Neural-network predictions for materials that may not exist (not simulated directly).

Ca2NbSbO7 (010) surface (Ima2, #46) by an ML model of the study of adsorption in HSE06+D4 (starting from r2SCAN's structures) -> HSE06-D4 adsorption energy of OH 0.6 eV
TiIr2 (Fd-3m, #227) by ML-DFT (r2SCAN) -> Drude plasma frequency 3.7 eV